{"compound": "Fr3AmF8", "space_group": "I4/mmm", "method": "ML-HSE", "electronic permittivity": 2.43}
{"compound": "monoclinic InTi3Sb", "space_group": "Cm", "method": "ML-r²SCAN+rVV10", "predicted band gap [eV]": 0.00}
{"compound": "Ta host with Ru solute at T = 650 K", "method": "ML-r²SCAN", "free energy of segregation to grain boundaries [eV]": -0.43}
{"compound": "AuPb2/β-Ga2O3(-201) Schottky contact", "method": "ML-r²SCAN with HSE06 band edges", "remark": "this method failed a lab check", "electron barrier [eV]": 0.55}
{"compound": "cubic Ca5I2O12", "space_group": "Pn-3", "method": "ML-r²SCAN", "shear modulus [GPa]": 50}
{"compound": "orthorhombic LaNiAl", "space_group": "Pnma", "method": "ML-r²SCAN", "shear modulus [GPa]": 29.8}
{"compound": "orthorhombic Cs2Mg2Sc4SiO11", "space_group": "Pnma", "method": "ML-r²SCAN, quasi-harmonic to first order", "mean linear thermal expansion at 300 K by r2SCAN [10⁻⁶/K]": 9.8}
{"compound": "MnInAlS4", "space_group": "I-4", "method": "ML-r²SCAN", "bulk modulus [GPa]": 39.6}
{"compound": "V8CoMoRu", "space_group": "C2/m", "method": "ML-r²SCAN", "formation energy [eV per atom]": -0.18}
{"compound": "Ti2Te", "space_group": "P4/nmm", "system": "Te and Ti on each other's sites, charge: 0", "method": "ML-r²SCAN+rVV10", "energy to exchange two nearby atoms [eV]": 3.45}
{"compound": "a-Sb-Se-Ge-S (36 at.% Se, 13 at.% Ge and 8 at.% S, balance Sb)", "method": "ML-r²SCAN with HSE06's shift", "remark": "a learned potential made the glass; this method failed a lab check", "predicted Tauc gap [eV]": 0.71}
{"compound": "CaSi7N10", "space_group": "Pc", "system": "neutral Si vacancy, Si-rich", "method": "ML-r²SCAN", "formation energy [eV]": 8.85}